Machine-learning estimates, not calculations

## polar orthorhombic HfO2, single La atom replacing Hf immediately neighbouring a single W atom replacing Hf
ML-HSE06 results
remark: shallow levels aren't counted
location of ε(+1/0) above the valence band edge: 3.2 eV

## monoclinic ZrO2, Zn_Zr bound to a nearest-neighbour Zr vacancy, q = -6
ML-r2SCAN results
hopping barrier for long-range diffusion: 2.07 eV